Calculated results with some random noise added

A Si–O defect pair (Si_C–O_i) in 4H-silicon carbide was studied in approximate DFT-HSE06, where its (0/-2) CTL above the VBM equals 2.42 eV.
S on O's site next to interstitial O in monoclinic HfO2 (P21/c) was studied in approximate DFT-HSE06 (remark: S_O–O_i(+2) has rearranged away from the named sites; S_O–O_i(0) has rearranged away from the named sites), where its (+2/0) CTL above the VBM equals 2.85 eV.
An O–F defect pair (O_N–F_i) in α-gallium nitride was studied in approximate DFT-HSE06 (remark: O_N–F_i(+2) can rearrange into a lower defect), where its (+2/0) CTL above the VBM equals -0.11 eV.
Within approximate DFT-HSE06, Ga on As's site next to interstitial H in zinc-blende GaAs (F-43m) is found to have an acceptor ionization energy (0/-1) of 0.59 eV.